crystal & symmetry & system & functional & remark & transition level above valence band (+1/0) [eV] \\
\hline
Be4WN4 & R3m & interstitial H & ML-DD-RSH-CAM & further charges may be stable & 1.7 \\
Sr2Si & Pnma & arsenic at the silicon position (AsSi) & ML-r2SCAN with HSE06 band edges & further charges may be stable & 0.8 \\
Sr2AlSb7Se9S5 & C2/c & Gd on Sr's site & ML-r2SCAN+rVV10 with HSE06 band edges & further charges may be stable; 4f levels left out & 1.7 \\
tetragonal Ag1 Cu1 Hg1 Se4 Si1 & I-4, No. 82 & Dy on the Ag site & ML-hybrid DFT (HSE06) & further charges may be stable; 4f levels left out & 0.8 \\
Sr5Ga6O14 & P2_1/c & silicon at the gallium position (SiGa) & ML-hybrid DFT (HSE06) & further charges may be stable & 4.8 \\
Li4CaSb2 & R-3m & lanthanum at the calcium position (LaCa) & ML-r2SCAN with HSE06 band edges & further charges may be stable & 1.0 \\
Rb3InSb2 & Ibam & barium at the rubidium position (BaRb) & ML-hybrid DFT (HSE06) & further charges may be stable & 1.1 \\
InGa3N4 & Cm & phosphorus at the nitrogen position (PN) & ML-hybrid DFT (HSE06) & further charges may be stable & 0.3 \\
Au3NbTe4 & P-43m & W on Nb's site & ML-r2SCAN+rVV10 with HSE06 band edges & further charges may be stable & 0.9 \\
stannite Cu2HgSnS4 & - & interstitial hydrogen atom (H_i) & ML-hybrid DFT (HSE06) & further charges may be stable & 0.7 \\
Er2MgSe4 & Fd-3m & Mn on Er's site & ML-hybrid DFT (HSE06) & further charges may be stable; 4f levels left out & 0.1 \\
ZnGa2GeAsP3 & Cmc2_1 & arsenic monovacancy (VAs) & ML-hybrid DFT (HSE06) & further charges may be stable & 0.5 \\
ScAl3C3 & P6_3/mmc & interstitial hydrogen atom (H_i) & ML-hybrid DFT (HSE06) & further charges may be stable & 0.7 \\
GaSe & R3m & Sb on Se's site & ML-r2SCAN+rVV10 with HSE06 band edges & further charges may be stable & 0.0 \\
HfThMgAg2Te2Se4 & C2/m & niobium at the hafnium position (NbHf) & ML-DD-RSH-CAM & further charges may be stable & 0.3 \\
MgB2C2 & Cmce & aluminum at the magnesium position (AlMg) & ML-r2SCAN with HSE06 band edges & further charges may be stable & 1.8 \\
MgCd7Te8 & F-43m & gallium at the cadmium position (GaCd) & ML-r2SCAN+rVV10 with HSE06 band edges & further charges may be stable & 1.7 \\
BaBi2Ge2O8 & P21/c & Bi vacancy & ML-r2SCAN with HSE06 band edges & further charges may be stable & 1.2 \\
In3AsTe3 & P6_3/m & arsenic monovacancy (VAs) & ML-r2SCAN with HSE06 band edges & further charges may be stable & 0.5 \\
CdZnTe2 & I-42d & titanium at the zinc position (TiZn) & ML-r2SCAN+rVV10 with HSE06 band edges & further charges may be stable & 1.0 \\
CaBeSn2As4 & I-4 & Ca vacancy & ML-r2SCAN+rVV10 with HSE06 band edges & further charges may be stable & 0.2 \\
Al3SbTe3 & C222_1 & interstitial aluminum (Al_i) & ML-r2SCAN+rVV10 with HSE06 band edges & further charges may be stable & 1.8 \\
PtGeO & Pca2_1 & interstitial hydrogen atom (H_i) & ML-r2SCAN with HSE06 band edges & further charges may be stable & 1.1 \\
Ga4CO8 & C2/m & interstitial O & ML-hybrid DFT (HSE06) & further charges may be stable & 1.5 \\